# Learned estimates of DFT results for materials that may not exist (not simulated directly)

Crystal; Symmetry; Theory; Result
Nb₃O₇Cl; Pnma; ML-DFT-r2SCAN; optical dielectric constant 4.80
ordered GaSb₀.₅P₀.₅; I4̄2d; ML-DFT-HSE06; optical dielectric constant 11.4
CuBS₂; Pmm2; ML-r²SCAN and r²SCAN+rVV10; optical dielectric constant 7.87
ZnMoO₄; I4₁/amd; ML-DFT-HSE06; optical dielectric constant 3.60
PbP₄; I4₁/a; ML-DFT-r2SCAN; optical dielectric constant 15.1
ordered Al₀.₂₅Ga₀.₇₅Sb; R3m; ML-DFT-r2SCAN; electronic contribution to the dielectric constant from r2SCAN 13.8
GaOCl; Pca2₁; ML-HSE06, on the structure from r²SCAN0; electronic contribution to the relative permittivity at the HSE06 level 2.93
Sm2Ge3O9; P63/m; ML-DFT-HSE06; optical dielectric constant 2.99
W₃O₅; Pnma; ML-r²SCAN0; optical dielectric constant 8.7
CsRh(SO₄)₂; P3̄; ML-DFT-HSE06; optical dielectric constant 2.87
FeSn(VO₄)₂; P2₁/m; ML-r²SCAN+U and HSE06; optical dielectric constant 4.45
Li₈Ba₃Ca₃Si₄N₁₂; P2; ML-DFT-r2SCAN; electronic contribution to the dielectric constant from r2SCAN 4.99